Estimates, from a fitted model

For each compound: ML-estimated highest Raman-active frequency [cm⁻¹]; ML-estimated volume per atom [Å³ per atom]; ML-estimated elastic modulus [gigapascals]; ML-estimated polycrystalline bulk modulus [GPa]; ML-estimated melting point T_m [K]
Mg2OTeO3: 777 13.15 106 72 1466
Rb2As3: 280 35.1 22.9 16 879
Cs5Co3PtF15: 557 17.87 36.7 29 965
Ba7Sm2Zn3NiS14: 364 25.0 70 53 1576
SrCr2NiO8: 939 13.29 79 61 1275
ErGa2Ge2: 243 20.1 94 79 1035
Na2GeN2 (No. 12): 796 13.81 103 72 1202
TmRu4Sb12: 241 23.1 129 100 1394
Mg1.79Fe0.21SiO4: 987 10.38 191 140 1821
BaMg3CeN4: 655 15.03 152 100 1665
Pd2Ru: 226 14.29 251 230 1775
Ta3Zn3N (No. 227): 579 14.07 276 210 1817
Cs2LiMnIn6P6: 367 26.1 57 41 1121
RbKC2Pt: 1809 25.1 45.1 37 1170
Dy2CuS4: 346 21.4 82 78 1599
Ce4Nd2Te3MoO18: 828 15.37 97 80 1666
PNbO: 599 13.23 254 220 1823
Sr2Ca2Sb2O: 316 27.5 76 49 1738
BaCu2Si3N6: 1040 11.97 202 150 1729
RbKTeC2: 1392 28.8 25.6 20 871
K2CoI4: 202 41.0 13.8 11 707
MnC6: 1451 9.09 287 150 1755
Ba2MgOsTe6: 240 31.3 45.9 43 1282
TaCu3Ba4 (No. 215): 175 34.8 21.6 18 838